film of ZrRu on 4H-SiC(0001) / ML-r²SCAN with HSE06 band edges (remark: this method failed a lab check) / n-SBH: 1.4 eV
film of ZrGe₂ on ZnSe(001) / ML-r2SCAN meta-GGA / interfacial energy per unit area (γ_int): -0.2 J m⁻²
BiCu₂La₅ (I4/mcm) / ML-r2SCAN meta-GGA / estimated band gap E_g: 0.0 eV
AgMg(110) on Mg-ended KMgF3(001) (cubic perovskite structure) / ML-r²SCAN+rVV10 (remark: this method failed a lab check) / work of separation (WoS): 0.5 J m⁻²